A machine-learned model estimated all of the following values to approximate the stated functional; they are not calculations or measurements. Some random noise has been added.

The ML-DFT (r2SCAN) data give the interface segregation energy (lowest-energy interface site minus semiconductor bulk site) for an extra Au atom between lattice sites at an interface site in the Yb/Si(100) stack (remark: an idealized interface) as -4.3 eV.
According to ML-DFT (r2SCAN), the segregation energy (best interface site versus semiconductor bulk, negative values favour pile-up) for substitutional Al at the SiGe3(001) face beneath a layer of Dy0.6Hf0.4O1.7 (remark: an idealized interface; a learned potential made the glass) equals about -0.26 eV.
We consider Zn substituting for Si at the buried interface of Sb-covered Si(110) (remark: an idealized interface), for which the ML-DFT (r2SCAN) segregation energy is -0.6 eV.
The table lists the ML-DFT (r2SCAN) interfacial segregation energy for a single Pt interstitial at the interface between PtGe2 and Si(100) (remark: an idealized interface) as about -1.82 eV.
With ML-DFT (r2SCAN), the bulk-to-interface transfer energy (dopant energy at the best interface site minus that in the semiconductor) for a single Al interstitial at the plane of contact between Mo3P and Si(111) (remark: an idealized interface) is -2.6 eV.
With the ML-DFT (r2SCAN) functional, the bulk-to-interface segregation energy for the Se_Si substitutional defect at the Si(100) face beneath a layer of SiO1.22N0.52 (remark: an idealized interface; a learned potential made the glass) works out to -0.6 eV.
Turning to the Ga-on-Si substitution at the NbB2/Si(110) interface (remark: an idealized interface), the ML-DFT (r2SCAN) segregation energy (dopant energy at the best interface site minus that inside the semiconductor) amounts to -1.3 eV.
The entry for interstitial Au at the plane of contact between Lu3Si5 and Ge(111) (remark: an idealized interface) records the ML-DFT (r2SCAN) segregation energy (final minus initial energy as the dopant leaves the semiconductor interior for the best interface site) as -3.1 eV.
Applied to one vanadium atom in an interstitial position at the CaSi/Ge(100) interface (remark: an idealized interface), ML-DFT (r2SCAN) gives the bulk-to-interface segregation energy as -2.5 eV.
Evaluating the dopant segregation energy for an extra Li atom between lattice sites at the plane of contact between HfNi2Si2 and Si(100) (remark: an idealized interface) with ML-DFT (r2SCAN) gives -1.31 eV.
